Predictions of a model fitted to DFT for known or invented materials

ML-r2SCAN with HSE06 band edges predicts that a K monovacancy (V(K)) in K2BeGeS4 (space group No. 5) (growth conditions most conducive to defect formation) (remark: further charges may be stable) has a formation energy with the Fermi level at midgap of 0.06 eV. an ML model of the study of a defect (r2SCAN+rVV10, against HSE06's band edges) gives the Co interstitial (Co(i)) in MoTe2O7 (space group No. 14) (remark: further charges may be stable) a mid-gap defect formation energy in the most favourable chemical-potential limit of 0.88 eV. an ML model of the study of a defect (r2SCAN+rVV10, against HSE06's band edges) gives the Cu interstitial (Cu(i)) in ordered Mg0.5Cd0.5Sb2 (space group No. 22) (remark: further charges may be stable) a mid-gap defect formation energy in the most favourable chemical-potential limit of 0.68 eV. ML-r2SCAN+rVV10 with HSE06 band edges predicts that a Mg atom occupying a Pr lattice site (Mg(Pr)) in PrOBr (space group No. 129) (growth conditions most conducive to defect formation) (remark: further charges may be stable) has a formation energy with the Fermi level at midgap of 0.70 eV.